{"compound": "Mo(110)/LiYF4(101) interface", "method": "ML-r2SCAN+rVV10", "remark": "this method failed a lab check", "work of separation [J/m²]": 0.63}
{"compound": "AlO6Y3", "space_group": "Cmc21", "system": "Al interstitial (Al_i)", "method": "ML-r2SCAN with HSE06 band edges", "remark": "further charges may be stable", "transition level above valence band (0/-1) [eV]": 5.30}
{"compound": "Ag4HgSe4", "space_group": "P1", "method": "ML-r2SCAN+rVV10", "plasma frequency [eV]": 2.27}
{"compound": "ordered NaIn0.5Al0.5Te2", "space_group": "I-42m", "method": "ML-r2SCAN+rVV10", "formation energy [eV per atom]": -0.75}
{"compound": "Rh2TeI2", "space_group": "R-3m", "system": "(0001) surface", "method": "ML-r2SCAN+rVV10", "work function [eV]": 4.64}
{"compound": "AgNbO3/AgTaO3 heterojunction, (001) orientation, at the in-plane lattice constant of KTaO3", "method": "an ML model of a dielectric-dependent hybrid+SOC", "remark": "this method failed a lab check", "electron barrier from the first layer into the second [eV]": 0.77}
{"compound": "In2IrSc", "space_group": "Cmcm", "method": "ML-r2SCAN", "shear modulus [GPa]": 30.5}
{"compound": "Al4PtTh", "space_group": "Cmmm", "method": "ML-r2SCAN", "estimated band gap [eV]": 0.00}
{"compound": "Hf7O16Te", "space_group": "P1", "system": "(110) facet", "method": "ML-r2SCAN", "surface energy [J/m²]": 1.14}
{"compound": "amorphous Al72Y28 oxide", "method": "ML-r2SCAN", "remark": "a learned potential made the glass", "formation energy [eV/atom]": -3.31}
{"compound": "In0.375Ga0.625As/AlAs0.5625Sb0.4375 heterojunction, (001) orientation, at the in-plane lattice constant of InP", "method": "ML-HSE06+SOC", "remark": "this method failed a lab check", "electron barrier from the first layer into the second [eV]": 0.83}
{"compound": "B7CaLa3Re3Si4", "space_group": "I-4m2", "system": "(103) facet", "method": "ML-PBEsol", "surface energy [J/m²]": 1.68}
{"compound": "GaP6Pt2", "space_group": "Pnnm", "method": "ML-r2SCAN+rVV10", "estimated band gap [eV]": 0.00}
{"compound": "N6Ti5Zr", "space_group": "C2/m", "system": "(20-1) facet", "method": "an ML model of the study of adsorption in HSE06 (starting from r2SCAN's structures)", "adsorption energy of O by HSE06 [eV]": -0.71}
{"compound": "tetragonal HfSiS(001)/SiC(100) [F-43m]", "method": "ML-r2SCAN+rVV10 with HSE06 band edges", "remark": "this method failed a lab check", "electron barrier [eV]": 0.40}
{"compound": "CuNaS3Th", "space_group": "R-3", "method": "ML-HSE06", "electronic permittivity": 5.28}
{"compound": "amorphous (TiO2)0.571(SiO2)0.37(La2O3)0.058", "method": "ML-r2SCAN", "remark": "a learned potential made the glass", "estimated gap with tail states [eV]": 3.07}
{"compound": "a-SiO2/a-HfO2 interface with Ac–Ta oxide interlayer (cation ratio 75:25)", "method": "ML-r2SCAN", "remark": "a learned potential made the glass; this method failed a lab check; the HfO2 is largely crystalline", "threshold shift [V]": -0.496}
{"compound": "Si0.21875Ge0.78125/AlAs0.875Sb0.125 heterojunction, (001) orientation, at the in-plane lattice constant of Si", "method": "ML-HSE06+SOC", "remark": "this method failed a lab check", "hole barrier from the first layer into the second [eV]": 0.70}
{"compound": "amorphous P70N30 (at.%, 2.482 g/cm3)", "method": "ML-r2SCAN", "remark": "a learned potential made the glass", "static dielectric constant": 13.2}
{"compound": "Ir2Nb3Zr", "space_group": "P4mm", "method": "ML-r2SCAN", "plasma frequency [eV]": 4.72}
{"compound": "monolayer MoSe2 on CoSi2(110)", "method": "ML-r2SCAN+rVV10 with HSE06 band edges", "remark": "this method failed a lab check", "electron barrier [eV]": 0.68}
{"compound": "K6Mo15O49P4", "space_group": "P-3m1", "method": "ML-r2SCAN+U and HSE06", "static dielectric constant": 10.4}
{"compound": "amorphous Ge17Se13S70", "method": "ML-r2SCAN+rVV10", "remark": "a learned potential made the glass", "Young's modulus [GPa]": 11.0}